Machine-learning estimates, not calculations

1. zinc-blende InP, potassium-chromium pair (K_In–Cr_i): ML-DFT-HSE06 association energy for neutral defects (isolated defects minus complex) 2.19 eV